formula  functional  remark  ideal work of separation (W<sub>sep</sub>) [J/m²]
Lu<sub>2</sub>O<sub>3</sub> (100)/AgTaF<sub>6</sub> (001)  ML-r2SCAN+rVV10  this method failed a lab check  1.85
1T'-MoTe<sub>2</sub> (001)/BiO<sub>2</sub> (100)  ML-r2SCAN+rVV10  this method failed a lab check  0.29
cubic ZnS (100)/SrTiO<sub>3</sub> (110)  ML-r2SCAN+rVV10  this method failed a lab check  0.97
P-62m Pd2Si(10-10) on P2/c ScTaO4(110)  ML-r2SCAN+rVV10  this method failed a lab check  1.16
LuNbO<sub>4</sub> (110)/Cu (110), fit 4  ML-r2SCAN+rVV10  this method failed a lab check  1.43
CrO<sub>2</sub> (110)/SrS (100), fit 2  ML-r2SCAN+rVV10  this method failed a lab check  0.80
ScGe<sub>2</sub> (010)/BaGeF<sub>6</sub> (01-12), fit 2  ML-r2SCAN+rVV10  this method failed a lab check  0.84
P6/mmm FeSn(0001) on F-43m BAs(110), fit 2  ML-r2SCAN+rVV10  this method failed a lab check  2.14
NbRu (101)/ThIr<sub>5</sub> (0001), fit 2  ML-r2SCAN+rVV10  this method failed a lab check  5.64
PdSe (001)/CaTiO<sub>3</sub> (010)  ML-r2SCAN+rVV10  this method failed a lab check  0.90
LiZnP (110)/RbTmS<sub>2</sub> (10-14)  ML-r2SCAN+rVV10  this method failed a lab check  0.69
F-43m GaSb(100) on I-42d CuInS2(110)  ML-r2SCAN+rVV10  this method failed a lab check  0.81